Surrogate-model predictions

Calculations on orthorhombic Na2PtO2 (001) with a titanium disilicide (111) [Fddd] overlayer with ML-estimated r²SCAN+rVV10 (remark: this method failed a lab check: work of separation) yield an ideal work of separation (W_sep) of 0.8 J m-2.
With ML-estimated r²SCAN+rVV10, we obtain for copper (001) on β-YF3-type yttrium fluoride (001) (remark: this method failed a lab check: a work of adhesion's change between two substrates) a separation work of 0.67 J m-2.
Calculations on c-BN (111)A with a rhombohedral Ti5Al2C3 (0001) overlayer with ML-estimated r²SCAN+rVV10 (remark: this method failed a lab check: work of separation) yield an ideal work of separation (W_sep) of 4.5 J m-2.
Calculations on orthorhombic dicobalt silicide (100) with a cubic LaZn (110) overlayer with ML-estimated r²SCAN+rVV10 yield an ideal work of separation (W_sep) of 3.84 J m-2.